Estimated by a model fitted to DFT

monoclinic HfO2 [P21/c], Ca on Hf's site next to I on O's site by ML-predicted HSE → pair binding energy (Ca(Hf)^{0} + I(O)^{5+} ⇌ (Ca(Hf)-I(O))^{5+}, > 0 is attractive) 2.31 eV
hexagonal La2O3 [P-3m1, trigonal], complex formed by a Nb substitutional on La and interstitial Mn by ML-estimated HSE → pair binding energy (Nb(La)^{-} + Mn(i)^{-} ⇌ (Nb(La)-Mn(i))^{2-}, > 0 is attractive) 1.09 eV